Surrogate-model predictions

ML-predicted HSE06 gives substitutional Mg on the Sn site immediately neighbouring the B-on-Sn substitution in rutile SnO2 (remark: shallow levels aren't counted) a ε(-1/-2) − E_V of 1.65 eV.
ML-estimated HSE06 gives B on In's site next to Na on Ga's site in In0.5Ga0.5As, with In and Ga in alternate (001) planes (the real alloy is mostly random) (remark: shallow levels aren't counted) a position of the 0/-1 level above the VBM of 0.11 eV.
ML-estimated HSE06 gives a complex of one Zr atom in place of a host O atom and substitutional Fe on the Zr site at nearest-neighbour separation in monoclinic ZrO2 (P21/c) (remark: shallow levels aren't counted) a ε(+2/0) above the valence band maximum of 3.31 eV.
ML-HSE06 gives the Ca-on-Al substitution and one F atom in place of a host O atom on neighbouring sites in α-Al2O3 (R-3c) (remark: shallow levels aren't counted) a transition level for 0/-2 relative to the VBM of 7.73 eV.
surrogate HSE06 predicts that Fe replacing a Ga atom next to an Y_Ga substitution in wurtzite GaN (P63mc) (remark: shallow levels aren't counted) has a 0/-1 charge-state transition energy above the VBM of 2.7 eV.
ML-predicted HSE06 predicts that the Re_Sc substitutional defect with one Zr atom in place of a host Sc atom as its nearest neighbour in cubic Sc2O3 (Ia-3) (remark: shallow levels aren't counted) has a transition level for +3/+2 relative to the VBM of 2.87 eV.
ML-HSE06 gives the Na_i defect adjacent to substitutional Al on the Ge site in quartz-type GeO2 (remark: shallow levels aren't counted) a (+1/0) level measured from the valence band maximum of 0.79 eV.
estimated HSE06 predicts that one C atom in an interstitial position with Sn on the Hf sublattice as its nearest neighbour in monoclinic HfO2 (P21/c) (remark: shallow levels aren't counted) has a transition level above valence band (+2/+1) of 2.96 eV.
ML-HSE06 predicts that substitutional Mg on the Si sublattice paired with Zn on the Si site in β-Si3N4 (remark: shallow levels aren't counted) has a transition level for -2/-3 relative to the VBM of 2.12 eV.
surrogate HSE06 predicts that the Fe_La-Sb_La pair in rhombohedral perovskite LaAlO3 (remark: shallow levels aren't counted) has a transition level above valence band (-3/-4) of 5.09 eV.
ML-estimated HSE06 predicts that a missing As atom beside a Lu atom occupying a Ga site in zinc-blende GaAs (remark: shallow levels aren't counted) has a location of ε(+1/-1) above the valence band edge of 0.73 eV.
ML-predicted HSE06 predicts that the Mg_Zr substitutional defect next to N on the O sublattice in Hf0.5Zr0.5O2 in hafnia's polar orthorhombic form, with Hf and Zr in alternate (001) planes (remark: shallow levels aren't counted) has a (+3/+2) level measured from the valence band maximum of 1.5 eV.
surrogate HSE predicts that Fe on the Al site neighboring a vanadium interstitial in wurtzite AlN (#186) (remark: shallow levels aren't counted) has a (+/0) defect level above the top of the valence band of 3.17 eV.
ML-predicted HSE06 gives fluorine at an oxygen site paired with potassium replacing a zinc atom in crystalline InGaZnO4, with Ga and Zn ordered in rows (remark: shallow levels aren't counted) a transition level for +2/+1 relative to the VBM of 0.27 eV.
surrogate HSE06 predicts that a complex of F on the O sublattice and Ga substituting for Ce at nearest-neighbour separation in fluorite CeO2 (remark: shallow levels aren't counted) has a thermodynamic charge transition level (0/-2) from the valence band of 3.37 eV.
estimated HSE06 gives Lu substituting for Sn with a single In atom replacing Sn as its nearest neighbour in litharge-type SnO (remark: shallow levels aren't counted) a ε(0/-1) above the valence band maximum of 0.12 eV.
ML-HSE06 predicts that O at a site normally held by Si next to one Al atom in place of a host Si atom in diamond cubic Si (Fd-3m) (remark: shallow levels aren't counted) has a transition level above valence band (0/-1) of 0.93 eV.
surrogate HSE06 gives the C_Se-P_Se pair in 2H-WSe2 (P63/mmc) (remark: shallow levels aren't counted) a ε(0/-1) − E_V of 0.33 eV.
ML-predicted HSE06 gives the first-neighbour pair formed by the C-on-O substitution and substitutional C on the O site in wurtzite ZnO (P63mc) (remark: shallow levels aren't counted) a transition level above valence band (0/-1) of 2.46 eV.
surrogate HSE06 gives a single S atom replacing O immediately neighbouring Se at a site normally held by O in hexagonal La2O3 (remark: shallow levels aren't counted) a E(0/-2) − E_VBM of 5.23 eV.
ML-estimated HSE06 gives Si on Hf's site next to interstitial F in HfSiO4 (I41/amd) (remark: shallow levels aren't counted) a E(-2/-3) − E_VBM of 5.71 eV.
ML-predicted HSE06 gives Ca substituting for Ga in the first coordination shell of substitutional Si on the Ga site in β-Ga2O3 (C2/m) (remark: shallow levels aren't counted) a location of ε(+1/0) above the valence band edge of 0.53 eV.
ML-HSE06 gives Sr on Zn's site next to a vacancy of Zn in zinc-blende ZnS (remark: shallow levels aren't counted) a ε(0/-2) referenced to the valence band edge of 1.08 eV.
estimated HSE06 gives S replacing a P atom paired with a vacancy on the P site in zinc-blende GaP (F-43m) (remark: shallow levels aren't counted) a transition level above valence band (+2/0) of 0.78 eV.
ML-predicted HSE06 predicts that La on the In site next to a La_In substitution in c-In2O3 (remark: shallow levels aren't counted) has a +1/0 level relative to the VBM of 0.49 eV.
estimated HSE06 predicts that F on C's site next to O on Si's site in 4H-SiC (P63mc) (remark: shallow levels aren't counted) has a transition level above valence band (+2/+1) of 1.2 eV.
ML-estimated HSE06 gives a nearest-neighbor pair of a B interstitial and an Ag_B substitution in BN (F-43m) (remark: shallow levels aren't counted) a thermodynamic +1/0 level above the valence band of 0.91 eV.
ML-estimated HSE06 gives K on Si's site next to a vacancy of Si in alpha-quartz SiO2 (P3221) (remark: shallow levels aren't counted) a transition level above valence band (+1/0) of 1.48 eV.
estimated HSE06 gives the Al_Si-Fe_i complex in SiGe, ordered as zinc blende (the real alloy is random) (remark: shallow levels aren't counted) a location of ε(+1/0) above the valence band edge of 0.02 eV.
ML-HSE06 predicts that the 1NN complex of Ag at a site normally held by Si with a single Nb atom replacing Si in zircon-type ZrSiO4 (remark: shallow levels aren't counted) has a E(+1/0) − E_VBM of 1.12 eV.
ML-estimated HSE06 gives Si on the Ti sublattice adjacent to one Re atom in place of a host Ti atom in anatase TiO2 (I41/amd) (remark: shallow levels aren't counted) a ε(+3/+2) above the valence band maximum of 2.77 eV.
ML-estimated HSE06 gives Li on Mg's site next to Re on Mg's site in MgO (Fm-3m) (remark: shallow levels aren't counted) a ε(+1/0) above the valence band maximum of 3.87 eV.